Machine-learning estimates, not calculations

Crystal  Functional  Remark  Interfacial work of separation [J/m^2]
Fe(110) on Ti-terminated 312 MAX-type Ti3AlC2(0001)  estimated r2SCAN+rVV10  this method has passed no lab check, and failed one on pairs that react  4.66
Rb2SnCl6(100) with a NaF(100) overlayer  estimated r2SCAN+rVV10  -  0.17
Pm-3m LuPd(110) on Im-3m Li(111)  estimated r2SCAN+rVV10  -  1.49
Rb2O(110) with a SrGa4O7(001) overlayer  estimated r2SCAN+rVV10  -  1.01
K3AuO(110) with a Te2O5(001) overlayer  estimated r2SCAN+rVV10  -  0.93
tetragonal YSi2(103) with a Ta2Ni(211) overlayer  estimated r2SCAN+rVV10  -  3.99
Fm-3m RbF(100) on I4/mmm Ba2HfS4(001)  estimated r2SCAN+rVV10  -  0.37
BaMg2Sb2(10-11) with a Mg(10-11) overlayer  estimated r2SCAN+rVV10  this method failed a lab check: work of separation  0.65
Pt(001) on CuAl2-type Ta2Si(112)  estimated r2SCAN+rVV10  this method has passed no lab check, and failed one on pairs that react  5.11
V3Si(100) with an Ag(100) overlayer  estimated r2SCAN+rVV10  -  2.59
P63/mmc Cd(0001) on P6/mmm LaZn5(10-10)  estimated r2SCAN+rVV10  -  1.81
Si(110) with a LaMg(100) overlayer  estimated r2SCAN+rVV10  this method failed a lab check: work of separation  2.72
Nb3Al2C(100) with a WC(10-10) overlayer  estimated r2SCAN+rVV10  -  3.98
P-4m2 AlGaAs2(100) [zincblende (110)] on Immm Na2PtO2(010)  estimated r2SCAN+rVV10  -  0.81
Pd3Sn(100) with a LiGa(100) overlayer  estimated r2SCAN+rVV10  -  3.23
Li(110) on orthorhombic perovskite-type YAlO3(100)  estimated r2SCAN+rVV10  this method failed a lab check: a work of adhesion's change between two substrates  1.34
MoSi2(001) with a DyH2(110) overlayer  estimated r2SCAN+rVV10  -  2.06
cubic HfO2(111) with a HoTe(100) overlayer  estimated r2SCAN+rVV10  this method failed a lab check: work of separation  0.76
BeS(110) with a PdCoO2(01-12) overlayer  estimated r2SCAN+rVV10  this method failed a lab check: work of separation  0.68
Mg3Sb2(10-11) with a Sr3P2O8(0001) overlayer  estimated r2SCAN+rVV10  -  0.7
Ta3B2(110) with a WC(11-20) overlayer  estimated r2SCAN+rVV10  -  5.17
TlI(001) with a HfRu(111) overlayer  estimated r2SCAN+rVV10  this method failed a lab check: work of separation  1.57
P-3m1 CaZn2P2(0001) on P-3m1 MgBr2(0001)  estimated r2SCAN+rVV10  -  0.35
Rh(001) on ζ-Fe2N-type V2C(110)  estimated r2SCAN+rVV10  this method has passed no lab check, and failed one on pairs that react  5.53